Estimated by a model fitted to DFT

estimated HSE06 predicts that Mg occupying one Si site directly beside the Fe-on-Si substitution in 4H-SiC (remark: shallow levels aren't counted) has a -2/-3 ionization level above the VBM of 2.35 eV.